crystal & space group & method & predicted gap at face [eV] \\
\hline
rhombohedral Ba2ZnTeO6(10-11) surface & #166 & ML-r2SCAN & 2.51 \\